Neural-network predictions for possibly hypothetical materials (not calculations).

We ran ML-r2SCAN+rVV10 on rhombohedral LiAgPa2S6 (R3, rhombohedral) and found that its G-modulus is 18.1 GPa.
When cubic Ga4GeTe3 (Pm-3m, cubic) is calculated with ML-r2SCAN+rVV10, the G-modulus is 30.7 GPa.
We ran ML-r2SCAN on Ag3PtCl2F6 (C2/m) and found that its G-modulus is 9.9 GPa.
When Zr3Nb3Sn2Ge4 (P-1) is calculated with ML-r2SCAN, the G-modulus is 72 GPa.
We ran ML-r2SCAN on Ni3TeO6 (R3) and found that its G-modulus is 86 GPa.
When Cu3NiSn2Ge2As8 (P1) is calculated with ML-r2SCAN+rVV10, the G-modulus is 27.6 GPa.
We ran ML-PBEsol on orthorhombic V3Cr2Ge2C (Cmcm, orthorhombic) and found that its G-modulus is 109 GPa.
When monoclinic HgSeS3 (P21/c, monoclinic) is calculated with ML-r2SCAN, the G-modulus is 8.8 GPa.
We ran ML-r2SCAN+rVV10 on TaNbHg6O11 (P-1) and found that its G-modulus is 23.9 GPa.
When CsRb2Na3Sn6P6 (P3m1) is calculated with ML-r2SCAN, the G-modulus is 18.4 GPa.
When Ca3Ag2Cl8 (C2/m) is calculated with ML-r2SCAN, the G-modulus is 6.7 GPa.
When Rb2SrTa4O12 (R-3) is calculated with ML-r2SCAN+rVV10, the G-modulus is 42.5 GPa.
We ran ML-r2SCAN on rhombohedral Li6Mn8Ga4Te15Se4 (R-3m, rhombohedral) and found that its G-modulus is 14.0 GPa.
We ran ML-r2SCAN on monoclinic Ru4AuGa (C2/m, monoclinic) and found that its G-modulus is 94 GPa.
We ran ML-r2SCAN on rhombohedral Pt31Zn6Ga14 (R3m, rhombohedral) and found that its G-modulus is 57 GPa.
When Be7Sn2Te5Se4 (P-1) is calculated with ML-r2SCAN, the G-modulus is 27.0 GPa.
When rhombohedral CrRu (R-3m, rhombohedral) is calculated with ML-r2SCAN, the G-modulus is 110 GPa.
When NaY2Au4 (I4/mmm) is calculated with ML-r2SCAN, the G-modulus is 25.6 GPa.
When hexagonal Hf6BeAl2 (P-62m, hexagonal) is calculated with ML-r2SCAN, the G-modulus is 78 GPa.
When monoclinic C4H6NLiO6 (C2/c, monoclinic) is calculated with ML-r2SCAN+rVV10, the G-modulus is 10.7 GPa.
When tetragonal KMg2HfTaO7 (P4/mmm, tetragonal) is calculated with ML-r2SCAN, the G-modulus is 59 GPa.
When CrZrAsO6 (P-31c) is calculated with ML-r2SCAN+U, the G-modulus is 115 GPa.
When monoclinic Al3V5Sn2Rh2 (Cm, monoclinic) is calculated with ML-r2SCAN, the G-modulus is 73 GPa.
When C3H6TaNaO4 (P21/c) is calculated with ML-r2SCAN+rVV10, the G-modulus is 11.6 GPa.
We ran ML-r2SCAN+rVV10 on cubic Li3BiTe3 (P213, cubic) and found that its G-modulus is 11.6 GPa.
We ran ML-r2SCAN on orthorhombic Ba3SnS (Pnma, orthorhombic) and found that its G-modulus is 14.8 GPa.
When rhombohedral Ba10Mn8IrOs4O36 (R-3m, rhombohedral) is calculated with ML-r2SCAN+U, the G-modulus is 55 GPa.
When tetragonal CaGe3Te4 (I4/mmm, tetragonal) is calculated with ML-r2SCAN+rVV10, the G-modulus is 34.2 GPa.
When triclinic LuAlTa2O8 (P-1, triclinic) is calculated with ML-r2SCAN, the G-modulus is 90 GPa.
We ran ML-r2SCAN on Cs2TlPdAt5 (P4/mmm) and found that its G-modulus is 5.2 GPa.
When orthorhombic La2Y2Fe9Pt9Rh2 (Cmmm, orthorhombic) is calculated with ML-r2SCAN, the G-modulus is 64 GPa.
When tetragonal Mn6Ga2N (P4/mmm, tetragonal) is calculated with ML-r2SCAN, the G-modulus is 63 GPa.